Values estimated by a neural network for materials that may not exist.

With ML-DFT-r2SCAN, we obtain for the (In_Y + Y_In) defect complex in h-InYO$_{3}$ (charge: 0) an energy to exchange two nearby atoms of 1.12 eV.
With ML-DFT-r2SCAN, we obtain for Na and Ni on each other's sites in Sr2Na2NiO2Se2 (I4/mmm) (charge: 0) an energy to exchange two nearby atoms of 1.34 eV.
With ML-DFT-r2SCAN, we obtain for the (Cd_Ge + Ge_Cd) defect complex in CdZn$_{3}$GeAs$_{8}$ (Cm, #8) (charge: 0) an energy to exchange two nearby atoms of 0.56 eV.
With ML-DFT-r2SCAN, we obtain for the (Co_Hf + Hf_Co) defect complex in Hf$_{4}$Co (I4$_{1}$/acd, #142) (charge: 0) an energy to exchange two nearby atoms of 2.39 eV.
Calculations on the (Co_Ba + Ba_Co) defect complex in BaCoY (Pnma, #62) (charge: 0) with ML-DFT-r2SCAN yield an energy to exchange two nearby atoms of 2.96 eV.
With ML-DFT-r2SCAN, we obtain for the (Mg_S + S_Mg) defect complex in Cd$_{3}$Mg$_{8}$SrS$_{12}$ (P1, #1) (charge: 0) an energy to exchange two nearby atoms of 6.43 eV.
With ML-DFT-r2SCAN, we obtain for the (Ba_Ac + Ac_Ba) defect complex in Zn$_{4}$AcBa (Immm, #71) (charge: 0) an energy to exchange two nearby atoms of 0.02 eV.
With ML-DFT-r2SCAN, we obtain for the (N_Ta + Ta_N) defect complex in Ta$_{3}$N (Pm$\bar{3}$n, #223) (charge: 0) an energy to exchange two nearby atoms of 9.93 eV.
Calculations on Ru and Cu on each other's sites in Cu3Ru2O7 (Ccce) (charge: 0) with ML-DFT-r2SCAN yield an energy to exchange two nearby atoms of 1.23 eV.
With ML-r2SCAN+U, we obtain for the (Cr_Te + Te_Cr) defect complex in CrZnTeO$_{6}$ (P$\bar{3}$1c, #163) (charge: 0) an energy to exchange two nearby atoms of 1.16 eV.
Calculations on the (Ag_Zn + Zn_Ag) defect complex in Zn$_{14}$AgHf (Amm2, #38) (charge: 0) with ML-DFT-r2SCAN yield an energy to exchange two nearby atoms of -0.25 eV.
Calculations on the (Ca_Ta + Ta_Ca) defect complex in TaCa$_{3}$O$_{6}$ (R$\bar{3}$, #148) (charge: 0) with ML-DFT-r2SCAN yield an energy to exchange two nearby atoms of 1.61 eV.
Calculations on C and Ir on each other's sites in Nb2CIr (P63/mmc) (charge: 0) with ML-DFT-r2SCAN yield an energy to exchange two nearby atoms of 4.40 eV.
With ML-DFT-r2SCAN, we obtain for Al and Si on each other's sites in Al2Si (I4/mcm) (charge: 0) an energy to exchange two nearby atoms of 0.54 eV.
Calculations on the (P_C + C_P) defect complex in Y$_{6}$C$_{2}$PS$_{3}$ (I4mm, #107) (charge: 0) with ML-DFT-r2SCAN yield an energy to exchange two nearby atoms of 0.76 eV.
Calculations on the (Th_Si + Si_Th) defect complex in ThZrSi$_{2}$ (Immm, #71) (charge: 0) with ML-DFT-r2SCAN yield an energy to exchange two nearby atoms of 4.44 eV.
With ML-DFT-r2SCAN, we obtain for the (Si_Y + Y_Si) defect complex in Y$_{3}$Si$_{2}$ (P4/mbm, #127) (charge: 0) an energy to exchange two nearby atoms of 4.89 eV.
With ML-DFT-r2SCAN, we obtain for the (Sb_Ru + Ru_Sb) defect complex in RuCoSb$_{4}$ (P2/m, #10) (charge: 0) an energy to exchange two nearby atoms of 3.87 eV.
With ML-r2SCAN+rVV10, we obtain for the (Be_Zn + Zn_Be) defect complex in ZnBe$_{2}$Hg$_{2}$Te$_{5}$ (I$\bar{4}$m2, #119) (charge: 0) an energy to exchange two nearby atoms of -0.05 eV.
Calculations on Ca and N on each other's sites in CaCoNb2N4 (Cmcm) (charge: 0) with ML-DFT-r2SCAN yield an energy to exchange two nearby atoms of 7.41 eV.
With ML-r2SCAN+rVV10, we obtain for In and Sn on each other's sites in CdIn2SnAs4 (I-42m) (charge: 0) an energy to exchange two nearby atoms of 0.12 eV.
With ML-DFT-r2SCAN, we obtain for the (Bi_Au + Au_Bi) defect complex in AuRuBiZnSc$_{2}$ (Pmn2$_{1}$, #31) (charge: 0) an energy to exchange two nearby atoms of 1.28 eV.
With ML-DFT-r2SCAN, we obtain for La and Cu on each other's sites in RbLaCuO3 (C2/m) (charge: 0) an energy to exchange two nearby atoms of 2.94 eV.
With ML-DFT-r2SCAN, we obtain for Ti and C on each other's sites in Y6Ti21C26 (Fm-3m) (charge: 0) an energy to exchange two nearby atoms of 5.25 eV.
With ML-DFT-r2SCAN, we obtain for Pd and Mo on each other's sites in MoPdPt (Pmmm) (charge: 0) an energy to exchange two nearby atoms of 0.91 eV.
Calculations on Al and Ru on each other's sites in CoRu5Al6 (Cmmm) (charge: 0) with ML-DFT-r2SCAN yield an energy to exchange two nearby atoms of 1.28 eV.
With ML-DFT-r2SCAN, we obtain for P and C on each other's sites in C7H15F6N2O2P (P21) (charge: 0) an energy to exchange two nearby atoms of 2.39 eV.
Calculations on the (Pd_Si + Si_Pd) defect complex in Pd$_{4}$Y$_{3}$Si$_{4}$ (I$\bar{4}$3m, #217) (charge: 0) with ML-DFT-r2SCAN yield an energy to exchange two nearby atoms of 1.44 eV.
With ML-DFT-r2SCAN, we obtain for N and O on each other's sites in Ti4ON3 (Pm-3m) (charge: 0) an energy to exchange two nearby atoms of -0.38 eV.
With ML-DFT-r2SCAN, we obtain for K and Cs on each other's sites in Cs2KTlO3 (C2/m) (charge: 0) an energy to exchange two nearby atoms of 0.28 eV.
Calculations on the (Mg_Ir + Ir_Mg) defect complex in IrMgS$_{3}$ (C2/c, #15) (charge: 0) with ML-DFT-r2SCAN yield an energy to exchange two nearby atoms of 1.02 eV.
With ML-DFT-r2SCAN, we obtain for Sb and Mo on each other's sites in LaMo2SbO9 (C2/c) (charge: 0) an energy to exchange two nearby atoms of 2.62 eV.